{"compound": "C9H13Cl3Br2O", "space_group": "#2", "method": "ML-r2SCAN+rVV10", "distance to the next valence band [eV]": 0.015}
{"compound": "AlGaS3", "space_group": "Ama2", "method": "ML-r2SCAN+rVV10", "hole density of states mass [m_e]": 2.97}